# Surrogate-model predictions

Compound & Space group & Method & Absorptive part ε$_{2}$ of the interband dielectric function averaged from 800 to 2500 nm \\
\hline
ScTeAs$_{3}$ & Cmcm & ML-r2SCAN meta-GGA & 20.9 \\
Sr$_{4}$CaNb$_{3}$O$_{12}$ & Im$\bar{3}$m & ML-r2SCAN meta-GGA & 0.5 \\
La$_{4}$Bi$_{2}$TeSe & P2/m & ML-r2SCAN+rVV10 & 3.4 \\
ReW$_{6}$Mo$_{5}$ & Immm & ML-r2SCAN meta-GGA & 27.9 \\
Al$_{2}$V$_{2}$Te$_{7}$Se$_{2}$ & I$\bar{4}$m2 & ML-r2SCAN+rVV10 & 8.2 \\
Er$_{3}$Pt$_{11}$ & Immm & ML-r2SCAN meta-GGA & 45.9 \\
Au$_{2}$Pd$_{4}$InSb & R$\bar{3}$m & ML-r2SCAN meta-GGA & 29.0 \\
HfZr$_{2}$Ga & P4/mmm & ML-r2SCAN meta-GGA & 48.2 \\
TiNb$_{35}$In$_{2}$Mo$_{28}$Rh$_{7}$ & Pmm2 & ML-r2SCAN meta-GGA & 64.4 \\
La$_{2}$ZnAu & Pmn2$_{1}$ & ML-r2SCAN meta-GGA & 47.9 \\
GeCo$_{2}$CuN & Cm & ML-r2SCAN meta-GGA & 32.6 \\
HfW6Ru & Cmmm & ML-r2SCAN meta-GGA & 52.2 \\
Hf$_{4}$V$_{3}$Ni & P4/mmm & ML-r2SCAN meta-GGA & 37.7 \\
Ti6CrSi6Ir3Au7 & Pm & ML-r2SCAN meta-GGA & 30.3 \\
Sc$_{3}$AlCr$_{2}$O$_{6}$ & R$\bar{3}$m & ML-r2SCAN meta-GGA & 6.5 \\
NiGaTe$_{3}$ & Cmc2$_{1}$ & ML-r2SCAN meta-GGA & 21.4 \\
Ti2GaGe & P4/mmm & ML-r2SCAN meta-GGA & 25.7 \\
Zn$_{3}$Ga$_{3}$Cu$_{6}$Si$_{3}$Ru & Pmmm & ML-r2SCAN meta-GGA & 41.6 \\
AuMgSiAs$_{3}$ & Cm & ML-r2SCAN meta-GGA & 5.8 \\
SrLa$_{3}$Ir$_{8}$ & R3m & ML-r2SCAN meta-GGA & 60.9 \\
Y$_{2}$ZrIr$_{2}$ & P4/mbm & ML-r2SCAN meta-GGA & 39.1 \\
Mg$_{4}$ZrZn$_{4}$NiIr$_{6}$ & P4/mmm & ML-r2SCAN meta-GGA & 35.5 \\
MgPd6In & P4/mmm & ML-r2SCAN meta-GGA & 31.8 \\
MgTa$_{4}$Se$_{8}$ & P6$_{3}$/mmc & ML-r2SCAN meta-GGA & 3.4 \\